Surrogate-model predictions

* CuAu-type InGaAs2, barium at a gallium site beside boron substituting for gallium, an ordered alloy: ML-HSE06 complex binding energy with E_F at the conduction band's bottom 0.38 eV
* cubic GaP, one Sr atom in place of a host Ga atom in the first coordination shell of a single Te atom replacing P: ML-predicted HSE06 (remark: shallow levels aren't counted) energy of the +1/0 transition above the valence band top 0.01 eV